Predictions of a model fitted to DFT:

[ML-r2SCAN+rVV10] Sr2AlSbSe5 (space group Cmc21), neutral Al vacancy, Al-rich: defect formation energy = 3.91 eV
[ML-r2SCAN meta-GGA] SnMoO4 (space group Pnna, #52), neutral Sn vacancy defect (VSn), under tin-rich conditions: defect formation energy = 2.88 eV
[ML-r2SCAN+U] MgMnP2O7 (space group I2_13, #199), neutral O vacancy defect (VO), under oxygen-rich conditions: defect formation energy = 4.73 eV
[ML-r2SCAN meta-GGA] Mo3Ca2N (space group P4_132, #213), neutral N vacancy defect (VN), under nitrogen-rich conditions: defect formation energy = 3.37 eV
[ML-r2SCAN meta-GGA] La2Pt4ZnAs3 (space group P-4m2, #115), neutral La vacancy defect (VLa), under lanthanum-rich conditions: defect formation energy = 4.53 eV
[ML-r2SCAN+rVV10] GaBr (space group P-6m2), neutral Ga vacancy, Ga-rich: defect formation energy = 0.21 eV
[ML-r2SCAN meta-GGA] Ca2AgZn4Ga3 (space group P-4m2, #115), neutral Zn vacancy defect (VZn), under zinc-rich conditions: defect formation energy = 0.82 eV
[ML-r2SCAN meta-GGA] SrNbWO6 (space group P4_2/mmc, #131), neutral O vacancy defect (VO), under oxygen-rich conditions: defect formation energy = 5.79 eV
[ML-r2SCAN+U] MnCo2SeO7 (space group P-1, #2), neutral Co vacancy defect (VCo), under cobalt-rich conditions: defect formation energy = 3.72 eV
[ML-r2SCAN meta-GGA] Gd3Sc5O12 (space group P42nm), neutral Sc vacancy, Sc-rich: defect formation energy = 13.23 eV
[ML-r2SCAN+U] RbFeSbP2O8(OH) (space group P21/c), neutral O vacancy, O-rich: defect formation energy = 3.72 eV
[ML-r2SCAN meta-GGA] MgRh (space group Cmmm, #65), neutral Mg vacancy defect (VMg), under magnesium-rich conditions: defect formation energy = 2.96 eV
[ML-r2SCAN meta-GGA] ScW7 (space group P4/mmm, #123), neutral W vacancy defect (VW), under tungsten-rich conditions: defect formation energy = 3.43 eV
[ML-r2SCAN meta-GGA] Sc15Re6Tc4Ge5B10 (space group I4cm, #108), neutral Sc vacancy defect (VSc), under scandium-rich conditions: defect formation energy = 2.68 eV
[ML-r2SCAN meta-GGA] Ba3O(CO4) (space group I4/mcm, #140), neutral O vacancy defect (VO), under oxygen-rich conditions: defect formation energy = 5.13 eV
[ML-r2SCAN+rVV10] HgCd4S5 (space group I-4m2, #119), neutral Hg vacancy defect (VHg), under mercury-rich conditions: defect formation energy = 2.87 eV